Estimates, from a fitted model

# ML-estimated Debye temperature Θ_D [K]; ML-estimated melting point T_m [kelvin]; ML-estimated bulk modulus B [GPa]
K3In intermetallic, 121 528 7.5
GdSbRh, 234 1757 103
Na0.2Ca0.8Cu3Ru4O12, 518 1508 228
ErNb3Co6Si2Rh2, 388 1730 209
Ca3O7V2, 570 1932 154
Cr19Fe19Co19Cu9Pd34, 342 1367 156
cubic PdRh2 intermetallic (space group Fd-3m, #227), 416 1920 241
SrGeP, 301 1417 51
TiSiSe, 431 1713 74
Na3Ca2SbO6, 510 1938 88
B0.7Al0.31Co0.495Ni0.495, 614 1549 228
yttrium chromium phosphide (YCrP4), 519 1499 112
lanthanum copper selenide (La2CuSe4), 236 1557 63
BaP2Pd2, 263 1476 66
aluminum nickel chloride (AlNi2Cl7), 220 733 19.4
TlRh2 intermetallic, 220 1413 168
Ni4Sb10.52Sn1.48, 242 936 86
SiRhP, 500 1608 180
SiH11SeN6, 352 449 19.4
CrNbTiZrHf, 235 1567 118
TbFe7.8Ga4.2 intermetallic, 387 1421 132
Pr0.98Sb0.7695As0.0405Te1.21, 219 1725 61
SmO6B6, 580 1506 98
neodymium thallium rhenium sulfide (NdTlReS4), 191 1323 42.0
Y3Tc2Pt4 intermetallic, 255 1925 166
calcium indium nitride (Ca3InN3), 420 1582 86
rubidium tantalum selenide (RbTaSe2), 245 1622 67
Na2Ti2V2O, 352 1412 73
Sc2Ru2Sn intermetallic, 308 1686 132
CaY2Pd intermetallic, 203 1169 47.6
BaFeCoSi9N14, 733 2013 183
monoclinic sodium indium tin sulfide (Na2In2SnS6) (space group Cc, #9), 198 980 22.9